ML-DFT-r2SCAN predicts that a-HfO2 with a largely disordered Ni3W metal gate, with 2 O/nm² at the interface (remark: a learned potential made the glass; this method failed a lab check) has an effective work function of 4.4 eV.
ML-DFT-r2SCAN gives Ti5Sb (Cmmm) an ω_p of 2.1 eV.
ML-r2SCAN+D3 predicts that glassy Ga29Ge29Se42 (remark: a learned potential made the glass) has an estimated bandgap without tail states of 1.6 eV.
ML-DFT-r2SCAN gives Sb on Ga2AsP(001) a specific interface energy γ_i of 0.7 J m-2.
ML-DFT-r2SCAN predicts that GaCr5MnYC5 (Pmm2) has a ΔE_f of -0.1 eV/atom.
ML-r2SCAN+U+rVV10 gives Cs2TeSeBr6 (P-1) (remark: without LO-TO splitting) a highest Γ-point phonon frequency of 215 cm-1.
ML-r2SCAN+rVV10 predicts that glassy La2O3-Ga2O3-Nb2O5 (43 mol% Ga2O3 and 14 mol% Nb2O5, balance La2O3) (remark: a learned potential made the glass) has an elastic modulus of 84 GPa.
ML-DFT-r2SCAN predicts that BeZnMgO3 (Pbca) has an average electron effective mass of 0.4 mₑ.
ML-DFT-r2SCAN predicts that MgW2C(0001) surface (P6_3/mmc) has an E_surf of 1.6 J m-2.
ML-HSE06 + spin-orbit coupling gives the interface of In0.1875Al0.125Ga0.6875P with AlAs0.875P0.125, strained to In0.25Al0.75P (001) (remark: this method failed a lab check) a CBO (AlAs0.875P0.125 − In0.1875Al0.125Ga0.6875P) of -0.3 eV.
ML-DFT-r2SCAN gives a-ZrO2 with a largely disordered Pb3Zr metal gate, with 4.5 O/nm² at the interface (remark: a learned potential made the glass) a W_sep (unrelaxed) of 3.5 J m-2.
ML-DFT-r2SCAN gives SrNi7Si3 (P4/nmm) a ρ(300 K) of 29 μΩ cm.